1. magnesium–a-Al2O3 interface, interfacial oxygen 2 nm⁻²: ML-r²SCAN (remark: a learned potential made the glass) unrelaxed Wad 2.23 J/m²
2. crystalline Cu3Ta–a-SiO2 interface: ML-r²SCAN (remark: a learned potential made the glass) unrelaxed Wad 1.49 J/m²
3. crystalline Ta3Ni–a-HfO2 interface: ML-r²SCAN (remark: a learned potential made the glass) unrelaxed Wad 3.48 J/m²
4. largely disordered CaZr on amorphous Al2O3: ML-r²SCAN (remark: a learned potential made the glass) unrelaxed Wad 3.83 J/m²
5. AuZr–a-HfO2 interface: ML-r²SCAN (remark: a learned potential made the glass) unrelaxed Wad 3.03 J/m²
6. W3V–a-ZrO2 interface: ML-r²SCAN (remark: a learned potential made the glass) unrelaxed Wad 3.32 J/m²
7. Co3Ir–a-Al2O3 interface, interfacial oxygen 4.5 nm⁻²: ML-r²SCAN (remark: a learned potential made the glass) unrelaxed Wad 1.99 J/m²
8. crystalline Si3AuN4 on amorphous HfO2 with 4.5 O/nm² between them: ML-r²SCAN (remark: a learned potential made the glass) unrelaxed Wad 4.14 J/m²
9. crystalline copper–a-SiO2 interface: ML-r²SCAN (remark: a learned potential made the glass) unrelaxed Wad 0.25 J/m²
10. PdMo–a-Al2O3 interface: ML-r²SCAN (remark: a learned potential made the glass) unrelaxed Wad 1.31 J/m²
11. largely disordered Pt3Sr–a-Al2O3 interface: ML-r²SCAN (remark: a learned potential made the glass) unrelaxed Wad 2.23 J/m²
12. Pt3Tl on amorphous ZrO2 with 7 O/nm² between them: ML-r²SCAN (remark: a learned potential made the glass) unrelaxed Wad 2.22 J/m²
13. MoSb–a-ZrO2 interface: ML-r²SCAN (remark: a learned potential made the glass) unrelaxed Wad 0.37 J/m²
14. InNi–a-HfSiO4 interface: ML-r²SCAN (remark: a learned potential made the glass) unrelaxed Wad 0.26 J/m²
15. Mn3Co–a-ZrO2 interface, interfacial oxygen 7 nm⁻²: ML-r²SCAN (remark: a learned potential made the glass) unrelaxed Wad 2.80 J/m²
16. Ag3Hf on amorphous SiO2: ML-r²SCAN (remark: a learned potential made the glass) unrelaxed Wad 0.39 J/m²
17. crystalline Ti3VN4–a-HfO2 interface: ML-r²SCAN (remark: a learned potential made the glass) unrelaxed Wad 1.71 J/m²
18. largely disordered VY–a-HfO2 interface: ML-r²SCAN (remark: a learned potential made the glass) unrelaxed Wad 4.13 J/m²
19. largely disordered WY–a-HfO2 interface: ML-r²SCAN (remark: a learned potential made the glass) unrelaxed Wad 4.10 J/m²
20. Ag3La–a-SiO2 interface: ML-r²SCAN (remark: a learned potential made the glass) unrelaxed Wad 1.49 J/m²
21. crystalline NbIrC2–a-Al2O3 interface, interfacial oxygen 2 nm⁻²: ML-r²SCAN (remark: a learned potential made the glass) unrelaxed Wad 2.35 J/m²
22. crystalline Hf3AlN4–a-SiO2 interface: ML-r²SCAN (remark: a learned potential made the glass) unrelaxed Wad 1.02 J/m²
23. crystalline RhW on amorphous SiO2: ML-r²SCAN (remark: a learned potential made the glass) unrelaxed Wad 1.29 J/m²
24. crystalline Y3Hf–a-Al2O3 interface: ML-r²SCAN (remark: a learned potential made the glass) unrelaxed Wad 4.40 J/m²